Output of a DFT surrogate for real and hypothetical materials.

compound & method & remark & ideal work of separation [J/m²] \\
\hline
bilayer ScOBr & ML-r²SCAN+rVV10 & this method failed a lab check & 0.213 \\
bilayer AsCl3 & ML-r²SCAN+rVV10 & this method failed a lab check & 0.168 \\
bilayer InB2NH2Br & ML-r²SCAN+rVV10 & this method failed a lab check & 0.263 \\
bilayer AlPTe3 & ML-r²SCAN+rVV10 & this method failed a lab check & 0.269 \\
bilayer YAsS4 & ML-r²SCAN+rVV10 & this method failed a lab check & 0.228 \\
bilayer AlMnTe3 & ML-r²SCAN+rVV10 & this method failed a lab check & 0.294 \\
bilayer FeI2 & ML-r²SCAN+rVV10 & this method failed a lab check & 0.216 \\
bilayer PbBi2Te4 & ML-r²SCAN+rVV10 & this method failed a lab check & 0.307 \\